Estimates from a network trained on simulations for materials that may not exist (not first-principles results):

At the ML-r²SCAN level, HoMgFe2Te [I-4m2] shows a rms Fermi velocity of 2.83 ×10⁵ m/s.